Approximate values: calculated results with some random noise added.

In the case of Znᵢ diffusion in hexagonal BN (P6₃/mmc, no. 194, q=0), the migration barrier (within the (0 0 1) plane) from approximate r2SCAN is about 0.03 eV.
Our approximate HSE06 estimate of the transition level above valence band (0/-1) for Oᵢ-N_Ge in Ge is about 0.51 eV.
The short answer is that the approximate r2SCAN energy relative to the main interface site (as an interstitial, in the interior of Si) for the lithium interstitial defect at the interface formed by Si₀.₅Ge₀.₅ on the (001) face of silicon (impurity sheet density 1.69×10¹⁴ cm⁻²) (remark: the alloy is an ordered stand-in) is about 0.07 eV.
The entry for In₀.₀₆₂₅Ga₀.₉₃₇₅Sb/GaAs₀.₃₇₅Sb₀.₆₂₅, (110) orientation, at the in-plane lattice constant of InAs records the approximate HSE06 with spin–orbit coupling hole barrier from the first layer into the second as 0.11 eV.
Approximate r2SCAN predicts the segregation energy (from the interior of In0.5Ga0.5P) for the Be-for-Ga or Be-for-In substitution at the heterointerface of In₀.₅Ga₀.₅P on (001)-oriented GaAs (impurity sheet density 0.78×10¹⁴ cm⁻²) to be -0.14 eV.
According to approximate r2SCAN, the free energy of segregation to grain boundaries for Ir alloyed with Tl (T = 500 K) equals about -1.08 eV.
Turning to AlP/AlAs₀.₁₈₇₅P₀.₈₁₂₅, (001) orientation, at the in-plane lattice constant of GaP, the approximate HSE06 with spin–orbit coupling electron barrier from the first layer into the second amounts to about -0.31 eV.
Approximate HSE06 with spin–orbit coupling electron barrier from the first layer into the second for In₀.₅Ga₀.₅As₀.₅₆₂₅Sb₀.₄₃₇₅/InAs, (001) orientation, at the in-plane lattice constant of GaSb: -0.19 eV.
What does approximate r2SCAN give for the segregation energy per defect of a Σ27(115) copper grain boundary with carbon segregated to interstitial position 1 in a cell 2 times the base size? -1.0 eV.
Approximate r2SCAN+rVV10 with HSE06 band edges predicts the electron barrier for the Ga₂O₃(0001) (corundum structure)/Ni(111) interface to be 2.5 eV.
We report the approximate r2SCAN+rVV10 with HSE06 band edges electron barrier from the lower sheet into the upper for an AlOCl/SnO van der Waals heterostructure as 0.8 eV.
If you need the hole barrier from the lower sheet into the upper for a SnSe₂/PtTeS van der Waals heterostructure (remark: this method failed a lab check: barrier for holes), approximate r2SCAN+rVV10 with HSE06 band edges gives about -0.01 eV.
Going by approximate HSE06 with spin–orbit coupling, the segregation energy from the bulk for B for Si in plane 4 (site 2, with 4 Si as neighbours) at a contact of amorphous Ti0.50Si0.50 on Si, sample 5 should be about -0.93 eV.
Note on Sc_Hf-Sc_Hf in HfZrO₄ (Pc, no. 7, long-range-ordered alloy) (remark: the host may rearrange around Sc_Hf–Sc_Hf(+1)): transition level above valence band (+1/0) with approximate r2SCAN is about -0.04 eV.
The partition energy (inside Si0.5Ge0.5 less inside Si) for the Si₀.₅Ge₀.₅/Si(111) heterojunction with S on an interfacial Ge or Si site (impurity sheet density 1.95×10¹⁴ cm⁻²) (remark: the alloy is an ordered stand-in), according to approximate r2SCAN, is about 0.11 eV.
The approximate r2SCAN functional places the vacancy formation energy for molybdenum-vacancy-assisted migration of molybdenum-site tantalum in Mo at about 3.63 eV.
In the approximate HSE06 description of Ti_Ga-Ca_Ga in beta-Ga₂O₃, the binding energy (positive if they attract) (Fermi level at the host's own trapped hole's level) is 0.1 eV.
Estimated migration barrier (along [0 0 1]) for He migration by the interstitial mechanism in TiO2 (P42/mnm, rutile, charge 0) (approximate HSE06): about 0.60 eV.
